Surrogate-model predictions

cuprite (dicopper oxide), S_{O}-C_{O} associate; estimated HSE06 hybrid DFT; binding energy for C_{O}^{0} + S_{O}^{0} → (C_{O}–S_{O})^{0} (> 0 is attractive): 0.49 eV
alpha-quartz silicon dioxide, H_{i}-Vac_{O} associate; ML-predicted HSE06 hybrid DFT; binding energy for p-type limit, EF = Ev (> 0 is attractive): -1.32 eV
bixbyite In2O3 in Ia-3, Ta on In's site next to interstitial Cl; estimated HSE06 hybrid DFT; binding energy for Ta_{In}^{2+} + Cl_{i}^{+} → (Ta_{In}–Cl_{i})^{3+} (> 0 is attractive): -0.58 eV
θ-aluminium oxide, Re_{Al}-P_{Al} associate; ML-HSE06 hybrid DFT; binding energy for P_{Al}^{2-} + Re_{Al}^{-} → (P_{Al}–Re_{Al})^{3-} (> 0 is attractive): 0.25 eV
hafnium dioxide in Pca2_1, Ta_{Hf}-Sn_{Hf} associate; surrogate HSE06 hybrid DFT; binding energy for Fermi level at the host's own trapped hole's level (> 0 is attractive): 0.09 eV
beta-Ga2O3 in C2/m, P on Ga's site next to interstitial H; ML-predicted HSE06 hybrid DFT; binding energy for P_{Ga}^{2+} + H_{i}^{+} → (P_{Ga}–H_{i})^{3+} (> 0 is attractive): -0.47 eV
cubic diamond (carbon), Sn_{C}-Si_{C} associate; ML-predicted HSE06 hybrid DFT; binding energy for Si_{C}^{0} + Sn_{C}^{0} + 2 h⁺ → (Si_{C}–Sn_{C})^{2+} (> 0 is attractive): -1.79 eV
w-aluminium nitride, C_{i}-Fe_{Al} associate; estimated HSE06 hybrid DFT; binding energy for Fe_{Al}^{0} + C_{i}^{4+} → (Fe_{Al}–C_{i})^{4+} (> 0 is attractive): 0.1 eV
zinc-blende GaAs in F-43m, Cd on Ga's site next to Nb on Ga's site; ML-estimated HSE06 hybrid DFT; binding energy for n-type limit, EF = Ec (> 0 is attractive): 0.08 eV
elemental silicon-I, Si_{i}-N_{Si} associate; estimated HSE06 hybrid DFT; binding energy for EF = Ev + Eg/2 (> 0 is attractive): 3.46 eV
zinc-blende GeSi, O_{i}-N_{Ge} associate, an ordered alloy; ML-HSE06 hybrid DFT; binding energy for N_{Ge}^{-} + O_{i}^{0} → (N_{Ge}–O_{i})^{-} (> 0 is attractive): 0.97 eV
HfSiO4 in I41/amd, Al on Si's site next to interstitial F; ML-predicted HSE06 hybrid DFT; binding energy for neutral pair from neutral constituents (> 0 is attractive): 1.45 eV
wurtzite GaN in P63mc, Ta on Ga's site next to interstitial Co; ML-HSE06 hybrid DFT; binding energy for Ta_{Ga}^{2+} + Co_{i}^{+} → (Ta_{Ga}–Co_{i})^{3+} (> 0 is attractive): -0.91 eV
2H-tungsten(IV) selenide in P6_3/mmc, O_{Se}-Al_{W} associate; ML-HSE06 hybrid DFT; binding energy for neutral pair from neutral constituents (> 0 is attractive): 0.44 eV
2H-tungsten disulphide in P6_3/mmc, Mo_{W}-Ga_{S} associate; ML-estimated HSE06 hybrid DFT; binding energy for Ga_{S}^{-} + Mo_{W}^{0} → (Ga_{S}–Mo_{W})^{-} (> 0 is attractive): 0.06 eV
cubic boron monoarsenide in F-43m, H_{i}-Cr_{i} associate; ML-HSE06 hybrid DFT; binding energy for Cr_{i}^{+} + H_{i}^{0} → (Cr_{i}–H_{i})^{+} (> 0 is attractive): 0.98 eV